# Surrogate-model predictions for possibly hypothetical materials (not first-principles results)

[ML-r2SCAN] Pd4Ca2GeP3 (P-4m2, no. 115): plasma frequency ωp = 4.5 eV
[ML-r2SCAN] RuZn2Ga (Immm): plasma frequency ωp = 4.5 eV
[ML-r2SCAN] Pd6AuCu (P-1, no. 2): plasma frequency ωp = 4.6 eV
[ML-r2SCAN] Mg2Pt3Ge (R-3m): plasma frequency ωp = 4.5 eV
[ML-r2SCAN] Bi3Tm (Pm-3m, no. 221): plasma frequency ωp = 6.9 eV
[ML-r2SCAN] In2Ru4Zr3 (C2/m, no. 12): plasma frequency ωp = 2.8 eV
[ML-r2SCAN] LaAg3Si2 (C2/m): plasma frequency ωp = 3.3 eV
[ML-r2SCAN] ZnRu2As2 (I4/mmm): plasma frequency ωp = 4.0 eV
[an ML model of the bands' velocities (r2SCAN, with PBEsol's spin-orbit correction)] Zr8Te10AsP (R-3m, no. 166): unscreened plasma frequency ωp from the r²SCAN functional = 2.1 eV
[ML-r2SCAN+rVV10] Sn2ScBiTe4 (I-4m2, no. 119): plasma frequency ωp = 2.1 eV
[ML-r2SCAN] Sn3V12Ta (Pmmm, no. 47): plasma frequency ωp = 1.7 eV
[ML-r2SCAN, from the Fermi surface] Ni10InBe4Ta2 (P4/mmm, no. 123): mean plasma frequency = 3.7 eV
[ML-r2SCAN] ZnMgY (P-3m1, no. 164): plasma frequency ωp = 3.7 eV
[ML-r2SCAN] Zn5Mn (P6/mmm, no. 191): plasma frequency ωp = 5.0 eV
[ML-r2SCAN] Ni3W (Pm-3n, no. 223): plasma frequency ωp = 3.5 eV
[ML-r2SCAN] Ga5InLa12 (Immm, no. 71): plasma frequency ωp = 1.5 eV
[ML-r2SCAN] FeSc3B7 (Cmcm, no. 63): plasma frequency ωp = 2.2 eV
[ML-r2SCAN, from the Fermi surface] AlCr2B2 MAB phase: mean plasma frequency = 3.0 eV
[ML-r2SCAN] MnNb2Si3 (P63/mmc, no. 194): plasma frequency ωp = 2.5 eV
[ML-r2SCAN] MgScY2 (Fm-3m, no. 225): plasma frequency ωp = 2.5 eV
[ML-r2SCAN] Ta3CoB5 (Amm2): plasma frequency ωp = 3.7 eV
[ML-r2SCAN] Au4NiSc (C2/m, no. 12): plasma frequency ωp = 4.5 eV
[ML-r2SCAN] Ru3GeSi2 (Pmma): plasma frequency ωp = 5.5 eV
[ML-r2SCAN] Cs6IO12 (R-3, no. 148): unscreened plasma frequency ωp from the r²SCAN functional = 0.3 eV